Estimates, from a fitted model

Columns: ML-estimated band gap [eV]; ML-estimated average volume per atom [Å³]; ML-estimated enthalpy of formation [eV/atom]; ML-estimated incompressibility [GPa]
SrGa3SiN5 | 3.65, 12.2, -0.97, 167
Y4Hg(AsSe5)2 | 1.36, 25, -1.30, 51
CrLi0.06Ag0.94Se2 | 0.56, 20, -0.54, 60
BaMnSeO | 2.13, 23, -2.09, 52
ZnGa2Se2S2 | 2.96, 22, -0.89, 51
GdIn3Se1.5S4.5 | 1.18, 23, -1.12, 60
Sb5BrO7 (space group P2_1/c) | 2.90, 18.4, -1.39, 29.6
gallium indium tin selenide (Ga3.2In0.8SnSe7) (space group Pc) | 2.32, 27, -0.68, 32.0
copper tantalum oxide (CuTa2O6) | 2.59, 11.4, -2.59, 197
Zn1.28Cd1.72P2 | 0.93, 20, -0.27, 68
La0.94K0.06FeO3 | 2.24, 12.2, -2.83, 167
Na0.1Li0.9SbSe2 | 0.85, 24, -0.68, 30.3
LaAgCl2S | 3.10, 24, -1.90, 47.3
BaZr3GeO9 | 5.06, 14.0, -3.37, 137
ZnH2TeO5 | 3.83, 10.0, -1.30, 78
SbTeCo | 0.26, 21, -0.26, 99
neodymium zinc tin oxide (Nd6Zn4Sn2O17) | 4.02, 13.0, -2.87, 155
sodium praseodymium chromium sulfide (NaPrCr2S6) | 0.95, 19.4, -1.33, 66
NaYbS1.7Rh0.3 | 1.53, 22, -1.77, 49.3
aluminum cobalt oxide (AlCoO2) | 2.97, 9.4, -2.40, 199
Ba3Li6Bi5Cl3O12 | 3.46, 17.3, -2.02, 43.8
TiMnCrAg2O7 | 1.44, 11.9, -1.87, 115
thallium cadmium chloride (Tl10Cd3Cl16) | 3.64, 29, -1.15, 20.2
SbPRh (space group Cc) | 0.79, 18.1, -0.54, 150